Estimates for ideal, clean interfaces

P63/mmc Sr(0001) on R-3 Mo3Te4(10-11) / ML-predicted r2SCAN+rVV10 / work of separation: 1.85 J/m²
SiTe2(01-11) [P-3m1] on top of NdPt2(100) [Fd-3m] / ML-predicted r2SCAN+rVV10 / work of separation: 2.18 J/m²
Cr(100) [Im-3m] on top of LiNbO2(0001) [P63/mmc] / ML-predicted r2SCAN+rVV10 (remark: this method failed a lab check: work of separation) / work of separation: 0.53 J/m²
HfO2(100) [Pca21] on top of BaAgSb(10-10) [P63/mmc] / ML-predicted r2SCAN+rVV10 / work of separation: 0.63 J/m²